Machine-learning estimates, not calculations

surrogate HSE06 gives a complex of B on the Hf site and a Cr_i interstitial in polar orthorhombic HfO2 (Pca21) (remark: shallow levels aren't counted) a -4/-5 level relative to the VBM of 5.91 eV.

ML-HSE06 predicts that Si at an O site beside Ca at an Al site in α-Al2O3 (remark: shallow levels aren't counted) has a +1/0 ionization level above the VBM of 3.78 eV.